# Learned estimates of DFT results for possibly hypothetical materials (not simulated directly)

## KC6O3NH2Br2 (space group No. 2), (010) surface plane, from the bulk band edges
ML-r2SCAN+rVV10 results
electron affinity: 3.8 eV